Approximate values from a learned model for real and hypothetical materials (not simulated directly).

With ML-DFT-r2SCAN, we obtain for the Ti(Ba) alloy at 550 K a grain-boundary segregation free energy ΔG_seg of -0.6 eV.